Estimated by a model fitted to DFT

{"compound": "zircon-type ZrSiO4", "space_group": "I41/amd", "system": "vanadium diffusing interstitially, net charge +5", "method": "surrogate DFT (r2SCAN)", "migration barrier [eV]": 1.26}
{"compound": "zinc-blende BAs", "system": "Ta atom at an interstitial site with charge 0", "method": "ML-estimated r2SCAN", "activation energy for migration [eV]": 2.52}
{"compound": "ZrO2", "space_group": "P42/nmc", "system": "palladium migration by the interstitial mechanism, tetragonal, charge +1", "method": "estimated r2SCAN", "migration enthalpy [eV]": 1.81}
{"compound": "silicon", "system": "Si-site C with an adjacent Si vacancy in the -1 charge state", "method": "ML-predicted HSE06", "long-range migration barrier [eV]": 2.68}
{"compound": "Ge", "space_group": "Fd-3m", "system": "Bi_i carrying total charge +1, diamond-cubic", "method": "ML-r2SCAN", "migration barrier [eV]": 1.28}
{"compound": "ZnSe", "space_group": "F-43m", "system": "interstitial P atoms in charge state +1, zinc-blende", "method": "ML-HSE06", "migration barrier [eV]": 0.8}
{"compound": "YF3", "space_group": "Pnma", "system": "interstitial B, q = +3, orthorhombic", "method": "surrogate r2SCAN", "hopping barrier for long-range diffusion [eV]": 0.88}
{"compound": "Al2O3", "space_group": "C2/m", "system": "Fe migration by the vacancy mechanism, θ-phase, on Al's site, paired with a vacancy of Al, charge -1", "method": "ML-predicted r2SCAN", "migration energy [eV]": 3}
{"compound": "bcc Ta", "system": "Bi(Ta) diffusing via V(Ta)", "method": "surrogate r2SCAN", "energy barrier for diffusion (excluding formation) [eV]": 1.11}
{"compound": "Hf0.5Zr0.5O2 in hafnia's polar orthorhombic form, with Hf and Zr in alternate (001) planes", "system": "As_i carrying total charge +3", "method": "ML-predicted HSE06", "rate-limiting migration barrier [eV]": 2.07}
{"compound": "BN", "system": "Li on B moving with a neighbouring V_B with charge -5, zinc-blende", "method": "ML-estimated r2SCAN", "migration barrier [eV]": 2.95}
{"compound": "zinc-blende AlAs", "system": "Li on Al moving with a neighbouring V_Al in charge state -5", "method": "ML-HSE06", "energy barrier for diffusion (excluding formation) [eV]": 1.71}
{"compound": "ZnO", "space_group": "P63mc", "system": "interstitially diffusing Co [+1], wurtzite", "method": "estimated r2SCAN", "migration barrier [eV]": 0.81}
{"compound": "SnO", "system": "K_i carrying total charge +1, tetragonal", "method": "ML-r2SCAN", "migration barrier [eV]": 0.6}
{"compound": "CaF2", "space_group": "Fm-3m", "system": "Ge_Ca with a neighbouring V_Ca in the 0 charge state, fluorite-type", "method": "surrogate r2SCAN", "migration enthalpy [eV]": 1.94}